Estimates, from a fitted model

ML-estimated band gap [eV]
In₂FeTe₄: 0.92
YAsSe₄: 1.47
H5SPbBr3N2: 2.63
Dy₀.₇₅Yb₀.₂₅NbO₄: 4.68
I2Se: 1.52
TlCuRhSe₃: 0.46
Sn(IO₃)₂: 3.63
Ba₂Hf₂Si₅O₁₆: 6.82